Predictions of a model fitted to DFT for materials that may not exist (not first-principles results)

ML-r²SCAN run on BaCa6O(TaO4)4 (space group R-3m) finished: incompressibility K = 133 GPa